Output of a DFT surrogate for materials that may not exist (not simulated directly)

With ML-r2SCAN with HSE06 band edges, we obtain for Ta5Sb4 on Ga2AsP(001) (remark: this method failed a lab check) a Schottky barrier Φn of 1.12 eV.

Calculations on an IrSi/AlGaN2 (10-10) Schottky junction with ML-r2SCAN with HSE06 band edges (remark: this method failed a lab check) yield a Schottky barrier Φn of 1.71 eV.

Calculations on a Rh2Sn/3C-SiC (110) Schottky junction with ML-r2SCAN with HSE06 band edges (remark: this method failed a lab check) yield a Schottky barrier Φn of 0.75 eV.

With ML-r2SCAN with HSE06 band edges, we obtain for an ErGa3/Ge (001) Schottky junction (remark: this method failed a lab check; 4f levels left out) a Schottky barrier Φn of 0.30 eV.

Calculations on a Mg2Y/c-BN (110) Schottky junction with ML-r2SCAN with HSE06 band edges (remark: this method failed a lab check) yield a Schottky barrier Φn of 2.76 eV.

With ML-r2SCAN with HSE06 band edges, we obtain for a ScCu/InGaP2 (110) Schottky junction (remark: this method failed a lab check) a Schottky barrier Φn of 0.66 eV.

Calculations on a Rh3Se8/InP (001) Schottky junction with ML-r2SCAN with HSE06 band edges (remark: this method failed a lab check) yield a Schottky barrier Φn of 0.38 eV.

Calculations on ZrZn on SiGe(001) with ML-r2SCAN with HSE06 band edges (remark: this method failed a lab check) yield a Schottky barrier Φn of 0.47 eV.